Within ML-r2SCAN+U, Li2CuO2 (#137) is found to have a lead of parallel spins over the best other order of -5 meV per magnetic atom.